Values estimated by a neural network for real and hypothetical materials (not simulated directly)

Task: estimate the ML-r2SCAN+U result for Cs3 F5 Te1 (Cmmm).
Answer: CBM effective mass 2.08 m_0

Q: What does ML-HSE give for Tm substituting for Mg (Tm(Mg)) in As1 In1 Mg2 N4 (Pmn2₁) (remark: further charges may be stable; 4f levels left out)?
A: The (+/0) donor level above the valence band is 2.82 eV.